crystal & method & remark & formation energy per atom (ΔE$_{f}$) [eV atom⁻¹] \\
\hline
amorphous La41Si37Mg22 oxide & ML-r²SCAN & a learned potential made the glass & -3.32 \\
amorphous Al40Si23Y23Ta14 oxide & ML-r²SCAN & a learned potential made the glass & -3.22 \\
a-Al$_{2}$O$_{3}$–Y$_{2}$O$_{3}$–TiO$_{2}$–SiO$_{2}$ (47.5 mol% Al$_{2}$O$_{3}$, 19.2 mol% Y$_{2}$O$_{3}$, 21.7 mol% TiO$_{2}$, 11.7 mol% SiO$_{2}$) & ML-r²SCAN & a learned potential made the glass & -3.29 \\
a-Se$_{36}$Te$_{32}$As$_{12}$Ge$_{12}$Ga$_{8}$ & ML-r2SCAN+D3 & a learned potential made the glass & -0.10 \\
a-SiO$_{2}$-TiO$_{2}$ (molar ratio 80:20) & ML-r²SCAN & a learned potential made the glass & -2.94 \\
a-S$_{36}$Se$_{28}$Ge$_{25}$Si$_{11}$ & ML-r2SCAN+D3 & a learned potential made the glass & -0.33 \\
a-Si$_{0.42}$Mg$_{0.42}$Y$_{0.16}$O$_{1.15}$N$_{0.24}$ & ML-r²SCAN & a learned potential made the glass & -2.74 \\
a-SiO$_{2}$-Y$_{2}$O$_{3}$-TiO$_{2}$-MgO (molar ratio 87.7:7:3.2:2.1) & ML-r²SCAN & a learned potential made the glass & -3.03 \\
a-Se$_{57}$Ge$_{37}$Ga$_{6}$ & ML-r2SCAN+D3 & a learned potential made the glass & -0.22 \\
a-Si$_{0.7}$Y$_{0.23}$Al$_{0.07}$ON$_{0.56}$ & ML-r²SCAN & a learned potential made the glass & -2.39 \\
a-Si$_{0.58}$Al$_{0.28}$Y$_{0.14}$O$_{0.99}$N$_{0.53}$ & ML-r²SCAN & a learned potential made the glass & -2.38 \\
amorphous Sb7Ge9Se84 & ML-r2SCAN+D3 & a learned potential made the glass & -0.02 \\